Surrogate-model predictions

We ran estimated r2SCAN+rVV10 on the cubic TiN(100)/cubic YAg(110) interface and found that its ideal work of separation is 1.85 J/m2.